Estimated by a model fitted to DFT

[estimated r2SCAN+rVV10] P63/mmc Tc(10-10) on P213 RhSi(110): work of separation = 3.9 J m⁻²
[estimated r2SCAN+rVV10] C15 LuIr2(100)/orthorhombic Cd2GeAs4(001) stack (remark: this method failed a lab check: work of separation): work of separation = 2.8 J m⁻²
[estimated r2SCAN+rVV10] Pnma NaMgF3(001) on P2/c Lu2WO6(001): work of separation = 1.4 J m⁻²
[estimated r2SCAN+rVV10] cubic BaNbO3(110)/rhombohedral InSe(0001) stack (remark: this method failed a lab check: work of separation): work of separation = 0.4 J m⁻²
[estimated r2SCAN+rVV10] β′-NbRu(101)/monoclinic Co2Al9(001) stack: work of separation = 4 J m⁻²
[estimated r2SCAN+rVV10] I41md NbP(101) on P63/mmc CuScO2(10-10) (remark: this method failed a lab check: work of separation): work of separation = 1.4 J m⁻²
[estimated r2SCAN+rVV10] Ga(010) bonded to Ti-terminated Ti3SiC2(0001) (remark: this method has passed no lab check, and failed one on pairs that react): work of separation = 3.7 J m⁻²
[estimated r2SCAN+rVV10] cubic AgBr(110)/orthorhombic PdSe2(001) stack: work of separation = 0.6 J m⁻²
[estimated r2SCAN+rVV10] P42/nmc ZrO2(001) on P4/mmm TlAlF4(001): work of separation = 0.4 J m⁻²
[estimated r2SCAN+rVV10] R-3m Sb(0001) on F-43m ZnS(111)A (remark: this method failed a lab check: work of separation): work of separation = 0.4 J m⁻²
[estimated r2SCAN+rVV10] Cmcm TiSi2(010) on Pm-3m TbHg(111): work of separation = 2.8 J m⁻²
[estimated r2SCAN+rVV10] Pt(001) bonded to LiAlO2(100) (remark: this method failed a lab check: a work of adhesion's change between two substrates): work of separation = 0.7 J m⁻²
[estimated r2SCAN+rVV10] wurtzite-derived Mg2PN3(100)/cubic GaN(100) stack: work of separation = 1.8 J m⁻²
[estimated r2SCAN+rVV10] P42/mnm MgSb2O6(001) on R-3m AgScO2(01-12): work of separation = 1.8 J m⁻²
[estimated r2SCAN+rVV10] orthorhombic YGe3(001)/cubic LaPd3(100) stack: work of separation = 3.3 J m⁻²
[estimated r2SCAN+rVV10] cubic LaPb3(100)/cubic MgAu(110) stack: work of separation = 1.4 J m⁻²